Surrogate-model predictions

formula & symmetry & case & method & remark & result \\
\hline
wurtzite BeO & - & V_O-Co_i pair & ML-estimated HSE06 & shallow levels aren't counted & +2/+1 thermodynamic level (from VBM) 3.68 eV \\
α-SnO & - & nearest-neighbour configuration of a single Si atom replacing O and a single P atom replacing Sn & ML-predicted HSE06 & shallow levels aren't counted & +3/+1 thermodynamic level (from VBM) 0.51 eV \\
monoclinic ZrO2 & - & nearest-neighbour configuration of a single Te atom replacing O and Ca occupying one Zr site & ML-HSE06 & shallow levels aren't counted & +2/0 ionization level above the VBM 1.78 eV \\
HfZrO4 & Pc & C_O-Na_Zr complex, an ordered alloy & ML-estimated HSE06 & shallow levels aren't counted & thermodynamic +5/+3 level above the valence band 1.08 eV \\
zinc-blende GaAs & F-43m & nearest-neighbor pair of a lithium interstitial and a tungsten atom occupying a gallium site & ML-HSE06 & shallow levels aren't counted & (+3/+2) level measured from the valence band maximum 0.06 eV \\
hexagonal La2O3 & P-3m1 & first-neighbour pair formed by the Ni_i defect and one Zr atom in place of a host La atom & surrogate HSE06 & shallow levels aren't counted & -1/-2 charge-state transition energy above the VBM 5.06 eV \\
InGaZnO4 & P2/m & Y_In-F_i complex, an ordered alloy & estimated HSE06 & shallow levels aren't counted & position of the 0/-1 level above the VBM 0.95 eV \\
diamond & - & Ag substituting for C paired with a Si_C substitution & surrogate HSE06 & shallow levels aren't counted & E(+1/0) − E_VBM 1.11 eV \\